At the ML-r²SCAN level, Ta2ZnGa in R3m shows a maximum ρλ over the transport axes of 19 ×10⁻¹⁶ Ω m². According to ML-r²SCAN, Yb₂V₁₂Ga₃Te₂₆ in F-43m, No. 216 has an ε_2^inter(5 eV) of 9. According to ML-r²SCAN, Na₂Ca₃In₃Sn₈Pd₁₂ in R-3m, No. 166 has an optical dielectric constant (real part, 633 nm) of -4. At the ML-r2SCAN+rVV10 level, C₁₂H₆Cl₄ in C2/c, No. 15 shows a conduction-band effective mass along c of 2.0 m0. At the ML-r²SCAN level, a neutral O vacancy in Al4C2SeO in I-4 (O-rich) shows a total moment difference (final − initial) of 0.0 μB. According to ML-r2SCAN+U+rVV10, ZrRhWF12 in P3m1 has a net magnetization of 0.04 μ_B/atom. According to ML-r²SCAN, YMgCr2Al in Imm2 has a root-mean-square Fermi velocity of 3.0 ×10⁵ m/s. According to ML-r2SCAN+rVV10, Sr₂Sc₆SnSe₁₂ in R3m, No. 160 has an estimated logarithmic volume derivative of the minimum direct bandgap of 2.9 eV.